Formula	Space group	Functional	Estimated energy gap [eV]
CuP2O6	C2/m	ML-HSE06	4.2